Estimated by a model fitted to DFT

crystal & case & functional & result \\
\hline
ferroelectric orthorhombic HfO2 & Ca on Hf's site next to N on O's site & surrogate HSE06 & neutral complex dissociation energy 2.41 eV \\
SiC & Ni_Si–V_Si complex in the +2 charge state, 3C & estimated r2SCAN & hopping barrier for long-range diffusion 5.57 eV \\